# Approximate values from a learned model for materials that may not exist

[ML-r2SCAN+U+rVV10 on a learned potential's paths] Cs2NaCoBr6 in Immm, no. 71, migration of the Na vacancy, ion charge: 1, path: the easiest: migration barrier E_m = 0.9 eV
[ML-r2SCAN+U] Ni17Ga6O26 in P1, (1-11) surface, from the bulk band edges: ionisation energy = 5.5 eV
[ML-r2SCAN with HSE06 band edges] LaPb3 on SiGe(110) (remark: this method failed a lab check): Schottky barrier height for electrons = 0.7 eV
[ML-r2SCAN+rVV10] amorphous Ba47H53 at 2.090 g/cm³ (remark: a learned potential made the glass): Young's modulus of elasticity = 35 GPa
[ML-r2SCAN with HSE06 band edges] HfOSe in P2_13, no. 198, O vacancy (remark: further charges may be stable): (0/+) defect level above the top of the valence band = 1.9 eV
[ML-DFT-r2SCAN] Rb2CuRhCl6 in Fm-3m, no. 225, (111) slab: ionisation energy = 5.0 eV
[ML-DFT-r2SCAN] Zr5Al5NiRh4 in P4/mmm, no. 123, (110) slab: vacuum work function = 4.0 eV
[ML-r2SCANh] Ba4Ca2In3Sb3O18 in I4/m, no. 87 (remark: without LO-TO splitting): maximum zone-center phonon frequency (no LO-TO splitting) = 756 cm⁻¹
[ML-r2SCAN+rVV10 with HSE06 band edges] BaTe3(101) [P-42_1m]/WS2(0001) [P6_3/mmc] heterostructure: E_v(BaTe3) - E_v(WS2) = 0.2 eV
[ML-r2SCAN+rVV10 with HSE06 band edges] RuAl(110) on SiC(110) (zinc blende structure): Schottky barrier height for electrons = 0.7 eV
[ML-r2SCAN+rVV10 with HSE06 band edges] BN(0001) [P6_3/mmc]/ScAlN2(100) [Pmc2_1] [wurtzite (11-20)] heterostructure: E_v(BN) - E_v(ScAlN2) = -1.6 eV
[ML-r2SCAN with HSE06 band edges] ordered Na0.5Li0.5NbO2 in P-3m1, no. 164, Na self-interstitial, in the growth that favours it most (remark: further charges may be stable): defect formation enthalpy with the Fermi energy at midgap = 4.9 eV